Estimated by a model fitted to DFT

According to ML-estimated r²SCAN+rVV10, a film of CuAu(101) on BaF<sub>2</sub>(111) (fluorite structure) (remark: this method failed a lab check: a work of adhesion's change between two substrates) has an ideal work of separation of 0.47 J m-2. According to ML-estimated r²SCAN+rVV10, a tetragonal ZnF<sub>2</sub>(101)/rhombohedral GeTe(11-20) stack has an ideal work of separation of 0.4 J m-2.